Surrogate-model predictions

Crystal & Case & Functional & Remark & Result \\
\hline
Hf0.5Zr0.5O2 in hafnia's polar orthorhombic form, with Hf and Zr in alternate (001) planes & first-neighbour pair formed by Li on the Zr sublattice and C substituting for O & ML-estimated HSE06 & shallow levels aren't counted & CBM-referenced depth of ε(+3/+1) 2.77 eV \\
monoclinic HfO2 & nearest-neighbour pair of an interstitial Co atom and Nb at a site normally held by Hf & ML-predicted HSE06 & shallow levels aren't counted & -2/-3 level below the conduction band minimum 0 eV \\